* Ba2Ni2BiPd7 (C2): ML-r2SCAN plasma frequency 2.33 eV
* V₂Pd₅Pt₄ (P2/m): ML-r2SCAN plasma frequency 3.24 eV
* LaPdCu2 (Cmcm): ML-r2SCAN plasma frequency 3.86 eV
* Sc₆Ga₂FeRu₃ (P4̄2m): ML-r2SCAN plasma frequency 3.24 eV
* MgAg2Ga (Fm-3m): ML-r2SCAN plasma frequency 7.88 eV
* Ca₄Mg₃Cu₂ (P6̄m2): ML-r2SCAN plasma frequency 4.48 eV
* MnZn₉ReNi₄Pd₈ (P6̄m2): ML-r2SCAN plasma frequency 3.67 eV
* SrPtZn (Pnma): ML-r2SCAN plasma frequency 4.13 eV